Estimates, from a fitted model

For each compound: ML-estimated hardness [HV]; ML-estimated room-temperature thermal conductivity [W/m·K]; ML-estimated polycrystalline bulk modulus [GPa]; ML-estimated volume per atom [Å³]
Bi5Y3O12 is 480 1.8 75 16.0
In3AsO7 is 729 4.8 140 12.7
Pd6CuFe is 230 47 180 14.1
LaSiRh3 is 480 20 140 16.8
Mg5B6 is 900 100 100 11.8
HgSb is 120 3.5 40 28
Zr0.8Ti0.2N0.56 is 1100 21 180 14.8
HgPd2S3 is 210 1.9 67 18.9
Ca3GeO5 is 697 3.5 100 14.0
B3Fe5 is 1500 24 230 9.0
InNaSi is 210 2.4 36 24
BaY2O4 is 730 2.6 120 15.6
AuMoGaHf is 490 18 170 16.7
Sn2ZnNd2 is 350 9 66 26
Zr5Si4 is 1300 17 140 18.1
CrNiRhFe is 170 21 180 12.5
Ag0.03As1.94Se0.08Te2.86 is 120 0.9 33 28
tetragonal Cr0.82Ta0.05S0.05Al1.08 (P4/mmm) is 470 5.8 120 14.1
FeV3O9 is 593 2.7 65 13.9
HfNb0.3Zr0.7WC3 is 2400 15 280 11.6
Ni3HfC4 is 1200 17 220 9.7
Al2Fe2CuSe6 is 270 2.5 42 22
Mn2Se is 300 4.1 64 16.4
NdSrKS3 is 190 2.3 44 27